Machine-learning estimates for real and hypothetical materials (not first-principles results).

formula, space group, functional, remark, result
CdSe0.375Te0.625/Cd0.375Mg0.625Te on CdTe(001), -, ML-HSE06 with spin–orbit coupling, this method failed a lab check, valence band offset ΔE_v (positive if lower in Cd0.375Mg0.625Te) 0.28 eV
Li2Ti2H2CN, R3m, ML-DFT (r2SCAN), -, B_0 127 GPa